Estimates for ideal, clean interfaces

## cubic Ta(110)/tetragonal AgGaTe2(110) interface
surrogate r²SCAN+rVV10 results
remark: this method failed a lab check: work of separation
ideal work of separation (W_sep): 2.35 J m⁻²

## P-3m1 TiTe2(0001) on Pm-3m MgPd(110)
surrogate r²SCAN+rVV10 results
ideal work of separation (W_sep): 1.19 J m⁻²

## cubic TmTl(111)/rhombohedral PrAlO3(0001) interface
surrogate r²SCAN+rVV10 results
remark: this method failed a lab check: work of separation
ideal work of separation (W_sep): 1.78 J m⁻²

## Pm-3n Mo3Ge(110) on Pbcn V2C(010)
surrogate r²SCAN+rVV10 results
ideal work of separation (W_sep): 5.48 J m⁻²

## cubic Ge(111)/cubic AlAs(111)B interface
surrogate r²SCAN+rVV10 results
ideal work of separation (W_sep): 1.58 J m⁻²

## cubic ZrW2(100)/monoclinic NbTe2(20-1) interface
surrogate r²SCAN+rVV10 results
ideal work of separation (W_sep): 2.21 J m⁻²

## orthorhombic ScAlO3(100)/cubic Ar(100) interface
surrogate r²SCAN+rVV10 results
ideal work of separation (W_sep): 0.2 J m⁻²

## orthorhombic FeAl3Si2(110)/monoclinic TiO(001) interface
surrogate r²SCAN+rVV10 results
ideal work of separation (W_sep): 2.33 J m⁻²

## P4/mbm Mo3B2(201) on Imma BaAg2(112)
surrogate r²SCAN+rVV10 results
ideal work of separation (W_sep): 2.16 J m⁻²

## orthorhombic V6Si5(010)/orthorhombic Ca2Ge(001) interface
surrogate r²SCAN+rVV10 results
remark: this method failed a lab check: work of separation
ideal work of separation (W_sep): 2.07 J m⁻²

## tetragonal W2B(101)/cubic HgPo(100) interface
surrogate r²SCAN+rVV10 results
ideal work of separation (W_sep): 2.27 J m⁻²

## orthorhombic Pd3B(010)/cubic GaAs(110) interface
surrogate r²SCAN+rVV10 results
remark: this method failed a lab check: work of separation
ideal work of separation (W_sep): 1.73 J m⁻²

## Pmmn Cu3Sn(100) on Fd-3m ZnAl2O4(111)
surrogate r²SCAN+rVV10 results
remark: this method failed a lab check: work of separation
ideal work of separation (W_sep): 2.14 J m⁻²

## W(110) [Im-3m]/hexagonal NbAu2(10-10) interface
surrogate r²SCAN+rVV10 results
ideal work of separation (W_sep): 5.32 J m⁻²

## Pnma Cs2S(101) on P-3m1 Nd2O2Se(0001)
surrogate r²SCAN+rVV10 results
ideal work of separation (W_sep): 0.36 J m⁻²

## cubic CaSe(100)/rhombohedral KNdS2(10-11) interface
surrogate r²SCAN+rVV10 results
ideal work of separation (W_sep): 0.36 J m⁻²

## orthorhombic ScGe(001)/monoclinic Nb6C5(110) interface
surrogate r²SCAN+rVV10 results
ideal work of separation (W_sep): 2.94 J m⁻²

## tetragonal Zr2Ni(211)/cubic HfRu(100) interface
surrogate r²SCAN+rVV10 results
ideal work of separation (W_sep): 5.16 J m⁻²

## cubic ZrOS(100)/cubic SrTiO3(110) interface
surrogate r²SCAN+rVV10 results
ideal work of separation (W_sep): 1.78 J m⁻²

## trigonal BaSb2O6(10-12)/tetragonal CaGeN2(001) interface
surrogate r²SCAN+rVV10 results
ideal work of separation (W_sep): 2.2 J m⁻²

## hexagonal Zr5Al3C(0001)/cubic Rh(111) interface
surrogate r²SCAN+rVV10 results
ideal work of separation (W_sep): 4.87 J m⁻²

## orthorhombic Cu2SnTe3(010)/cubic Mo3Ga(110) interface
surrogate r²SCAN+rVV10 results
ideal work of separation (W_sep): 3.08 J m⁻²

## Im-3m Mo(110) on P63/mmc LiO(10-12)
surrogate r²SCAN+rVV10 results
remark: this method failed a lab check: work of separation
ideal work of separation (W_sep): 6.77 J m⁻²

## orthorhombic KAuO2(011)/rhombohedral CuRhO2(10-14) interface
surrogate r²SCAN+rVV10 results
ideal work of separation (W_sep): 1.13 J m⁻²